Every entry in this file is a machine-learned estimate of what the listed functional would return, not a calculated or measured result. Some random noise has been added.

The interfacial work of separation (both surfaces relaxed, impurity retained by the one that binds it more strongly) that ML-predicted r2SCAN assigns to the interface between Zn(0001) and SrMoO₄(001) containing an amount of Mg equivalent to 1/3 ML (remark: not checked against measurements) is 1.2 J m-2.
Here the relaxed film-substrate work of separation for a film of Cu(001) on Sb₂O₃(100) with Cl at 0.38 monolayer coverage at the interface (remark: this method failed a lab check: a work of adhesion's change between two substrates) is given by ML-predicted r2SCAN+rVV10 as 0.4 J m-2.
If ML-predicted r2SCAN+rVV10 is used for Ti(0001) on CaF₂(111) with a sheet density of 6.7e14 C atoms per cm² between them (remark: this method failed a lab check: a work of adhesion's change between two substrates), the resulting relaxed work of separation (cost per unit area of detaching the film, with the impurity on the more favourable face) is 0.85 J m-2.
In the ML-predicted r2SCAN+rVV10 description of Au(001) deposited over Mn at 4.3 atoms per nm² on V-terminated VB₂(0001) (remark: this method has passed no lab check, and failed one on pairs that react), the relaxed work of separation is 4.0 J m-2.
ML-predicted r2SCAN work of separation after relaxation for Cd(0001) on RhSi(001) with Cl impurities at 3.7e14 cm⁻² between them (remark: not checked against measurements): 0.83 J m-2.
For an interface holding H impurities at 1.4e15 cm⁻² between Sn(100) and NbO(110) (remark: this method has passed no lab check, and failed one on pairs that react), the ML-predicted r2SCAN+rVV10 relaxed film-substrate work of separation is 0.92 J m-2.
Method: ML-predicted r2SCAN; property: relaxed separation work (lower of the values for leaving the impurity on the film or on the substrate); structure: Au(001) in contact with VN(110) across an interface containing F at an areal density of 11.3 nm^-2 (remark: not checked against measurements); value: 0.0 J m-2.
The film-substrate work of separation (including relaxation, with the impurity remaining on the surface where it is more stable) for TiB(101) covered first with 1.0e15 B atoms per square centimetre and then with NiAl(110) (remark: this method has passed no lab check, and failed one on pairs that react), according to ML-predicted r2SCAN+rVV10, is about 3.2 J m-2.
